Formula & Symmetry & Functional & Formation energy [eV/atom] \\
\hline
hexagonal ScPd$_{3}$In$_{2}$ & P6$_{3}$/mmc, no. 194 & ML-DFT-r2SCAN & -0.75 \\
tetragonal Mg$_{5}$GaAl$_{2}$ & I4/mcm, no. 140 & ML-DFT-r2SCAN & -0.02 \\
triclinic Li$_{2}$PbPuCl$_{8}$ & P-1, no. 2 & ML-r²SCAN+U & -1.85 \\
orthorhombic Na$_{2}$CoN & Immm, no. 71 & ML-DFT-PBEsol & -0.07 \\
monoclinic La$_{4}$Fe$_{5}$C$_{6}$O$_{20}$ & P2/m, no. 10 & ML-r²SCAN+rVV10 & -2.15 \\
triclinic Ti$_{7}$CrCo$_{3}$Ni$_{25}$O$_{44}$ & P-1, no. 2 & ML-r²SCAN+U & -1.80 \\
tetragonal Cu$_{2}$SCl & I-42d, no. 122 & ML-DFT-r2SCAN & -0.43 \\
orthorhombic RbYSe$_{3}$ & Cmc2$_{1}$, no. 36 & ML-r²SCANh & -1.63 \\
vasilite (Pd$_{16}$S$_{7}$) & - & ML-DFT-r2SCAN & -0.36 \\
monoclinic Cu$_{2}$Mo$_{7}$Al$_{3}$O$_{6}$ & C2/m, no. 12 & ML-DFT-r2SCAN & -1.38 \\
tetragonal Ba$_{2}$IrIn$_{8}$ & P4/mmm, no. 123 & ML-DFT-r2SCAN & -0.39 \\
NaVCl6 & C2/c & ML-r²SCAN+rVV10 & -1.46 \\
monoclinic Cu$_{17}$Te$_{3}$S$_{10}$ & C2, no. 5 & ML-DFT-r2SCAN & -0.22 \\
hexagonal Sr$_{2}$Re$_{3}$Sn & P6/mmm, no. 191 & ML-DFT-r2SCAN & 0.10 \\
orthorhombic BaHgAsH & Fmm2, no. 42 & ML-r²SCAN+rVV10 & -0.67 \\
tetragonal Sc$_{4}$Co & I4$_{1}$/amd, no. 141 & ML-DFT-r2SCAN & -0.07 \\
orthorhombic NbNi$_{2}$Te$_{2}$ & Pnma, no. 62 & ML-r²SCAN+rVV10 & -0.38 \\
cubic Rb$_{3}$SbTe$_{4}$ & I-43m, no. 217 & ML-r²SCAN+rVV10 & -0.82 \\
triclinic CsLaThGeS$_{2}$ & P-1, no. 2 & ML-r²SCAN+rVV10 & -1.68 \\
monoclinic AlSiNSeF$_{2}$ & Pm, no. 6 & ML-r²SCAN+rVV10 & -2.23 \\
orthorhombic Mg$_{2}$NbN$_{3}$ & Cmcm, no. 63 & ML-DFT-r2SCAN & -1.15 \\
orthorhombic ordered Na$_{0.5}$Li$_{0.5}$SnN & Pmn2$_{1}$, no. 31 & ML-DFT-r2SCAN & -0.25 \\
orthorhombic Eu$_{4}$Pt$_{3}$In & Pmm2, no. 25 & ML-DFT-r2SCAN & -0.96 \\
tetragonal ordered Zr$_{0.2}$Hf$_{0.8}$N & P4/nmm, no. 129 & ML-DFT-r2SCAN & -1.90 \\